Surrogate-model predictions

Task: estimate the ML-HSE06 hybrid DFT result for the C_N-Fe_Al complex in wurtzite AlN (space group P63mc) (remark: shallow levels aren't counted).
Answer: (−1/0) defect level above the top of the valence band 2.21 eV

Q: What does estimated HSE06 hybrid DFT give for Li on Al's site next to interstitial O in α-Al2O3 (space group R-3c)?
A: The binding energy Eb for Fermi energy at mid-gap (energy released on pairing) is 0.63 eV.

Task: estimate the estimated HSE06 hybrid DFT result for migration of the As_O–V_O pair in polar orthorhombic HfO2 (3+ charge state).
Answer: migration barrier 1.88 eV

Task: estimate the estimated HSE06 hybrid DFT result for Na on Si's site next to interstitial N in alpha-quartz SiO2 (space group P3221).
Answer: binding energy Eb for (Na_Si–N_i)′′ formed from Na_Si′′ + N_i× (energy released on pairing) 2.97 eV